According to ML-r2SCAN+rVV10, Ra2BiI (R-3m) has an effective mass (holes) of 2.65 m_e.
According to ML-r2SCAN+rVV10 with HSE06 band edges, monolayer PtS2 on Mg(0001) (remark: this method failed a lab check) has a Schottky barrier to the conduction band of 1.24 eV.
According to ML-r2SCAN+rVV10 with HSE06 band edges, Li (110) deposited on RbCl (100), coincidence cell 2 (remark: this method failed a lab check) has a Schottky barrier to the conduction band of 0.68 eV.
At the ML-r2SCAN level, SnBr4·5H2O (C2/c) shows a conduction-band effective mass of 0.71 m_e.
According to ML-r2SCAN, Rh6MnMo (P4/mmm) has a bare plasma frequency ω_pl of 4.83 eV.
At the ML-HSE06 level, MoLuO5 (P-1) shows a conduction-band effective mass of 3.8 m_e.
At the ML-r2SCAN level, amorphous SiO2/HfO2 with an oxide layer of 50% Ca and 50% Zr (remark: a learned potential made the glass; this method failed a lab check; the HfO2 is largely crystalline) shows a threshold voltage shift of -0.494 V.
According to ML-HSE06, W2In3ScSe12 (P-31m) has a predicted E_gap of 0.19 eV.
According to ML-r2SCAN+rVV10, amorphous Si0.53Al0.27Zr0.2O1.86 (remark: a learned potential made the glass) has a Young's modulus of 84 GPa.
At the ML-r2SCAN+rVV10 with HSE06 band edges level, P-3m1 CaCd2As2(0001) on P-3m1 Ac2O3(0001) shows a valence band discontinuity ΔE_v (positive if higher in CaCd2As2) of 2.52 eV.
According to ML-r2SCAN+rVV10, K3RbCs2I6 (P31m) (remark: without LO-TO splitting) has a top zone-centre optical mode of 126 1/cm.
According to ML-r2SCAN+rVV10, the KErTe2 (0001)/hexagonal MoTe2 (0001) interface, coincidence cell 2 (remark: this method failed a lab check) has an ideal work of separation (W_sep) of 0.24 J m-2.
At the ML-r2SCAN+rVV10 with HSE06 band edges level, a film of Zr3GeO8 (101) on GdAlO3 (001) (remark: 4f levels left out) shows a valence band discontinuity ΔE_v (positive if higher in Zr3GeO8) of -0.18 eV.
According to ML-r2SCAN+rVV10, Au(001) on LaPO4(001) (monazite structure) (remark: this method failed a lab check) has a separation work of 0.61 J m-2.
According to ML-r2SCAN+rVV10, amorphous hafnium boron silicon oxynitride (B/(Hf+B+Si) = 0.36, Si/(Hf+B+Si) = 0.21, N/(N+O) = 0.38) (remark: a learned potential made the glass) has a density ρ of 6.01 g cm⁻³.
According to ML-r2SCAN+D4, SeS2 (P2/c) has a bulk modulus K of 12.5 GPa.